Task: estimate the ML-r²SCAN result for PtFeS (Pca2_1) (calculated at 300 K).
Answer: ρc_v 2.46 MJ/(m³ K)

Task: estimate the ML-r²SCAN+rVV10 result for SBr2 (P-3m1) (calculated at 300 K).
Answer: ρc_v 1.32 MJ/(m³ K)

Q: What does ML-r²SCAN+rVV10 give for NaDyTe2 (Imm2) (at 300 K)?
A: The ρc_v is 1.29 MJ/(m³ K).

Task: estimate the ML-r²SCAN result for Cu2ScAlO4 (P63/mmc) (at 300 K).
Answer: ρc_v 2.76 MJ/(m³ K)

Task: estimate the ML-r²SCAN result for SrSiB2O6 (P1) (at 300 K).
Answer: ρc_v 2.25 MJ/(m³ K)

Task: estimate the ML-r²SCAN+rVV10 result for Li4Sn4AsP3 (R3m) (calculated at 300 K).
Answer: ρc_v 1.72 MJ/(m³ K)

Q: What does ML-r²SCAN+rVV10 give for Li2ZrSe3 (P-1) (calculated at 300 K)?
A: The ρc_v is 1.90 MJ/(m³ K).

Task: estimate the ML-r²SCAN result for MgSbF7 (P-1) (at 300 K).
Answer: ρc_v 2.50 MJ/(m³ K)

Task: estimate the ML-r²SCAN result for Lu2SiO5 (P21/c) (at 300 K).
Answer: ρc_v 2.47 MJ/(m³ K)

Q: What does ML-r²SCAN give for NiSc2S4 (Fd-3m) (at 300 K)?
A: The ρc_v is 1.90 MJ/(m³ K).

Q: What does ML-r²SCAN give for GeSn2O4 (P4_2/mbc) (calculated at 300 K)?
A: The ρc_v is 2.24 MJ/(m³ K).

Task: estimate the ML-r²SCAN+rVV10 result for CsSmCdO3 (Cmcm) (calculated at 300 K).
Answer: ρc_v 1.87 MJ/(m³ K)

Q: What does ML-r²SCAN give for CsMg4(BO3)3 (P2/c) (calculated at 300 K)?
A: The ρc_v is 2.30 MJ/(m³ K).

Task: estimate the ML-r²SCAN result for SrMgS4O14 (Pa-3) (calculated at 300 K).
Answer: ρc_v 1.90 MJ/(m³ K)

Q: What does ML-r²SCAN give for Cu3ZrO4 (C2/c) (calculated at 300 K)?
A: The ρc_v is 2.69 MJ/(m³ K).

Task: estimate the ML-r²SCAN result for OsAs2P2 (P2_1/c) (calculated at 300 K).
Answer: ρc_v 2.12 MJ/(m³ K)

Q: What does ML-r²SCAN give for Li2BeF4 (Pnma) (calculated at 300 K)?
A: The ρc_v is 3.26 MJ/(m³ K).

Q: What does ML-r²SCAN give for Al2GeS4 (Pnma) (calculated at 300 K)?
A: The ρc_v is 1.86 MJ/(m³ K).

Task: estimate the ML-r²SCAN+U result for MgCoGa4S8 (R3m) (at 300 K).
Answer: ρc_v 1.99 MJ/(m³ K)

Q: What does ML-r²SCAN give for Sr2CuTeO6 (I4/mmm) (calculated at 300 K)?
A: The ρc_v is 2.65 MJ/(m³ K).

Task: estimate the ML-r²SCAN result for TiSn2O3(AsO4)2 (R-3c) (at 300 K).
Answer: ρc_v 2.24 MJ/(m³ K)

Task: estimate the ML-r²SCAN+rVV10 result for Ag2ScGaSe4 (I-4) (calculated at 300 K).
Answer: ρc_v 1.51 MJ/(m³ K)

Task: estimate the ML-r²SCAN+rVV10 result for Li3NbS4 (P-43m) (at 300 K).
Answer: ρc_v 1.37 MJ/(m³ K)

Task: estimate the ML-r²SCAN+U result for GdCrTeO6 (P-31c) (calculated at 300 K).
Answer: ρc_v 2.43 MJ/(m³ K)